Estimates only: a machine-learned model predicted what each named method would give, and no value below is a calculation or measurement. Some random noise has been added.

The ML-predicted HSE06 number for the trap binding energy (last interstitial only, all species neutral, positive if trapped) of the C2V complex in Si after capturing the Ni interstitial is 2.65 eV.
This section concerns the Ag(111)/TaN-ended Ta2N(-12-11) interface with Cl at a dose of 1.3e15 cm^-2 (remark: not checked against measurements), whose relaxed work of separation in ML-predicted r2SCAN is about 0.53 J/m².
For the interface segregation energy for one In atom in place of a host Ge atom at the interface of Ge(001) with an overlayer of Y3Si5 (AlB2 type with ordered vacancies) (remark: an idealized interface), the ML-predicted r2SCAN value is about -0.66 eV.
For the Ni(111)-on-ZrN(110) interface carrying 1.1e15 F atoms per square centimetre (remark: this method has passed no lab check, and failed one on pairs that react), the ML-predicted r2SCAN+rVV10 work of adhesion (energy per area to part the interface into relaxed surfaces, leaving the impurity where the energy is lower) is 0.78 J/m².
For the Mo–Cd complex (Moᵢ–Cd_Si) in Si-I, the ML-predicted HSE06 binding energy (positive if they attract) (between neutral defects) is 1.9 eV.
The ML-predicted HSE06 functional places the complex binding energy for neutral defects (positive means attraction) for the (Mg_B + W_i) complex in h-boron nitride at about 4.5 eV.
For the Te_{Si}–B_{i} complex in diamond cubic silicon (Fd-3m, #227), we find the ML-predicted HSE06 pairing energy (positive if bound) for neutral defects to be about 1.4 eV.
Here the neutral-interstitial binding energy for the complex formed when Ta at an interstitial site joins a dopant-vacancy complex of composition Ga2V in diamond-cubic germanium is given by ML-predicted HSE06 as 2.90 eV.
In ML-predicted HSE06, the pair binding energy (energy released on pairing) for neutral defects associated with a chlorine-on-sulfur substitution paired with iron at an interstitial site (Cl(S)–Fe(i)) in zinc blende ZnS (No. 216) is 0.18 eV.
The ML-predicted r2SCAN data give the relaxed work of separation for Ta(110) on tetragonal zirconia-type HfO2(101) with O at a dose of 1.2e15 cm^-2 where the two meet (remark: not checked against measurements) as 1.0 J/m².
Estimated E_bind for neutral pair from neutral constituents (positive if bound) for nitrogen at an interstitial site neighboring strontium incorporated on the germanium sublattice in zinc-blende Si0.5Ge0.5 (F-43m, #216, chemically ordered alloy) (ML-predicted HSE06): 2.9 eV.
For the segregation energy for B at an interstitial site at the interface of LaIr2 on Si(110) (remark: an idealized interface), the ML-predicted r2SCAN value is -3.83 eV.
The ML-predicted r2SCAN functional places the relaxed film-substrate work of separation for MoSi2(001) covered first with 10.8 Ti atoms per square nanometre and then with Tl(0001) (remark: not checked against measurements) at 1.9 J/m².
Our ML-predicted HSE06 estimate of the binding energy (positive if they attract) (between neutral defects) for Be on Ge's site next to Pt on Ge's site in zinc-blende SiGe (F-43m, an ordered alloy) is about 0.14 eV.
Property: vacancy-dopant cluster binding energy (amount by which the neutral cluster lies below all its isolated neutral parts); system: a vacancy with one In and one Sn on neighbouring lattice sites in diamond-cubic germanium; ML-predicted HSE06 value: about 1.9 eV.
The ML-predicted HSE06 prediction for the binding energy Eb for neutral pair from neutral constituents (positive means attraction) of the Zn_Si–Sb_Hf complex in hafnium orthosilicate (I4_1/amd) is 5.64 eV.
The predicted pair binding energy (positive if bound) for neutral pair from neutral constituents for interstitial niobium next to substitutional iron on the boron site in zincblende boron arsenide, using ML-predicted HSE06, is about 1.3 eV.
For the Ti3Ga/Si(111) heterointerface hosting C at an interstitial site (remark: an idealized interface), the ML-predicted r2SCAN interface segregation energy (referenced to the dopant inside the semiconductor, negative if the best interface site attracts it) is -2.7 eV.
